Surrogate-model predictions

When the Tm(0001)/Ni₃N(101̄1) interface is calculated with estimated r²SCAN+rVV10, the separation work is 4.4 J m⁻².

We ran estimated r²SCAN+rVV10 on K(110) on W2C(101) (ζ-Fe2N structure) (remark: this method has passed no lab check, and failed one on pairs that react) and found that its ideal work of separation (W_sep) is 1 J m⁻².

When the BaNb₂O₆(010)/Sr₂Ge(001) interface is calculated with estimated r²SCAN+rVV10, the separation work is 1.2 J m⁻².

When the TiSi₂(021) (Cmcm)/Ca₂PI(0001) interface is calculated with estimated r²SCAN+rVV10 (remark: this method failed a lab check: work of separation), the separation work is 0.2 J m⁻².

We ran estimated r²SCAN+rVV10 on the InF₃(101̄4)/4H SiC(112̄0) interface and found that its separation work is 3.1 J m⁻².

We ran estimated r²SCAN+rVV10 on Fm-3m Co(111) on C2/c Pd5B2(201) and found that its separation work is 3.5 J m⁻².

When the Mo₃Ga(111)/Nb(110) interface is calculated with estimated r²SCAN+rVV10, the separation work is 4.6 J m⁻².

When the MoP(101̄0)/TaN(101̄1) (P6̄m2) interface is calculated with estimated r²SCAN+rVV10, the separation work is 3.8 J m⁻².

We ran estimated r²SCAN+rVV10 on P42/n Hf3Ge(100) on P-6m2 TaN(10-10) and found that its separation work is 3.5 J m⁻².

We ran estimated r²SCAN+rVV10 on the ZrTe(101̄1)/HfSi(001) interface and found that its separation work is 2.2 J m⁻².

When the V(110)/KAuO₂(001) interface is calculated with estimated r²SCAN+rVV10 (remark: this method failed a lab check: work of separation), the separation work is 0.3 J m⁻².

When the AgAlSe₂(101)/CuInTe₂(001) interface is calculated with estimated r²SCAN+rVV10, the separation work is 0.6 J m⁻².

We ran estimated r²SCAN+rVV10 on the Ti₂AlN(0001)/LaPb₃(110) interface and found that its separation work is 2.7 J m⁻².

We ran estimated r²SCAN+rVV10 on the GaP(111)A/RuP₂(010) interface and found that its separation work is 1.6 J m⁻².

We ran estimated r²SCAN+rVV10 on the Pd₃S(111)/Pb(111) interface and found that its separation work is 2.4 J m⁻².

We ran estimated r²SCAN+rVV10 on the CoGa(110)/KLaTe₂(101̄4) interface (remark: this method failed a lab check: work of separation) and found that its separation work is 0.8 J m⁻².